Estimated by a model fitted to DFT

ML-predicted r²SCAN gives In interstitial migration in HfO₂ in P2₁/c (monoclinic, +3 charge state) a migration barrier of 2.35 eV.